non-crystalline 35.8Al2O3-26.8In2O3-24.4SnO2-13ZnO (mol%) / ML-DFT (r2SCAN) (remark: a learned potential made the glass) / low-frequency dielectric constant: 12.4
AgScS2 (space group C2/m), V_Ag / ML-r²SCAN with HSE06 band edges (remark: further charges may be stable) / acceptor ionization energy (−/0): 0.01 eV
cubic ScPd3 (111)/orthorhombic AlInN2 (010) [wurtzite (10-10)] interface / ML-r²SCAN+rVV10 (remark: this method failed a lab check) / work of separation W_sep: 2.72 J/m2
Y2Pd4Ga3Ti (space group P-4m2) / ML-DFT (r2SCAN) / bulk modulus B_0: 120 GPa
tetragonal Sn (110)/monoclinic V2Se9 (110) interface / ML-r²SCAN+rVV10 (remark: this method failed a lab check) / work of separation W_sep: 0.70 J/m2
Mg2Be3Zn4Cd3P12 (space group P-1) / ML-DFT (r2SCAN) / low-frequency dielectric constant: 17.3
Tl2Se (space group R3) / ML-DD-RSH-CAM with spin-orbit coupling / estimated band gap E_g: 0.84 eV
C12H8Ag2N4 (space group C2/c), neutral V_H, H-rich / ML-DFT (r2SCAN) / E_f: 1.93 eV
ZnCuP2O7 (space group P1), T = 300 K / ML-r²SCAN+U / isotopically pure lattice thermal conductivity: 3.18 W/(m·K)
AgGa5Al6 (space group C2/m), (001)-oriented surface / ML-DFT (r2SCAN) / vacuum work function: 4.27 eV
bismuth oxychloride (space group P4/nmm), W_Bi / ML-DD-RSH-CAM (remark: further charges may be stable) / (0/+) thermodynamic transition level above the valence band edge: 2.81 eV
LiCu3TiSe4 (space group P-43m) / ML-DFT (r2SCAN) / electron band mass: 1.77 mₑ
MnCo6CuGe3 (space group P2/m) / ML-DFT (r2SCAN) / ΔE_f: -0.05 eV per atom
Rb3LaBiMo2HO12 (space group R3) / ML-DFT (r2SCAN) / hole effective mass: 6.8 mₑ
Cs4K3Na2Li6H15 (space group I4/m) / ML-r²SCAN+rVV10 / electron band mass: 0.71 mₑ
La0.5Bi0.5Al0.75Sc0.25O3/NaNbO3 heterojunction on LaGaO3(001) / an ML model of a dielectric-dependent hybrid + SOC (remark: this method failed a lab check) / valence band step from NaNbO3 to La0.5Bi0.5Al0.75Sc0.25O3: 0.39 eV